A fitted model's guesses (not calculations)

ML-r2SCAN run on ZnAg2SiTeSe3 (021) surface (P1) finished: surface energy = 0.31 J/m²
ML-r²SCAN+D3 run on Ge43Te8S49 glass (at.%) (remark: a learned potential made the glass) finished: predicted gap without tail states = 1.72 eV
ML-r2SCAN run on Ga6Ti10O (P-31m), Ga_Ti + Ti_Ga antisite pair, charge: 0 finished: energy to exchange two nearby atoms = 2.04 eV
ML-optB86b-vdW run on Zr3S4 (110) surface (Cmmm) finished: work function = 3.84 eV
ML-r2SCAN run on Ti2HfC3 (P6_3/mcm) finished: shear modulus = 179 GPa
ML-r²SCAN with HSE06's shift run on amorphous Cu52Al48 oxide (remark: a learned potential made the glass; this method failed a lab check) finished: predicted Tauc gap = 3.70 eV
ML-HSE06 + SOC run on AlxGa1−xSb (x = 0.4375)/In0.3125Al0.25Ga0.4375As0.8125Sb0.1875 heterojunction on GaSb(001) (remark: this method failed a lab check) finished: hole barrier from the first layer into the second = 0.18 eV
ML-r2SCAN run on NiMnZr (Imma) finished: plasma frequency = 3.31 eV
ML-r2SCAN run on AgLiF6 (F-43m) (remark: without LO-TO splitting) finished: top optical phonon = 617 cm⁻¹
ML-r2SCAN run on Sn2Au2Pd3 (R-3m) finished: plasma frequency = 6.16 eV
ML-HSE06 run on Hg2Ag2SiTeSe2S2 (C2/m), vacancy on the Ag sublattice (remark: further charges may be stable) finished: transition level above valence band (0/-1) = 0.04 eV
ML-r2SCAN run on Y5Co2In4 (Pbam), neutral Y vacancy, Y-rich finished: defect formation energy = 1.96 eV
ML-r²SCAN with HSE06's shift run on HfO2–MgO glass (68 mol% HfO2, 32 mol% MgO) (remark: a learned potential made the glass; this method failed a lab check) finished: predicted Tauc gap = 5.58 eV
ML-r2SCAN run on Au4In7Zn12MgSr2 (11-20) surface (P3m1) finished: work function = 3.98 eV
ML-r2SCAN run on RuLaSiN (P4/nmm) finished: plasma frequency = 2.71 eV
ML-r2SCAN run on AgVAlNb4Ti (100) surface (Fm-3m) finished: work function = 3.92 eV
ML-r²SCAN with HSE06 band edges run on Ca4SiP4 (P4_2/nmc), P self-interstitial (remark: further charges may be stable) finished: transition level above valence band (+1/0) = 0.82 eV
ML-r²SCAN+rVV10 run on amorphous As4Se96 (remark: a learned potential made the glass) finished: formation energy = 0.08 eV/atom
ML-r2SCAN run on Au3Ru2Mn6Sc (C2/m) finished: bulk modulus = 126 GPa
ML-r²SCAN+U run on BaZnP2O8 (P-1) finished: mean electron mass = 5.4 electron masses
ML-r2SCAN run on Au2Ga on CdSe(000-1) finished: interface energy = 0.32 J/m²
ML-HSE06 run on Sn2KRbAs2 (P3m1) finished: predicted band gap = 0.83 eV
ML-r2SCAN run on Mg2SnSiP4 (I-4) finished: mean lattice thermal conductivity with one isotope of each element at 300 K by the Boltzmann equation in r2SCAN = 19.1 W/(m K)
ML-r²SCAN+rVV10 with HSE06 band edges run on α-Ge3N4(10-10) with a rhombohedral NiBr2(0001) overlayer finished: valence offset (film less substrate) = -1.27 eV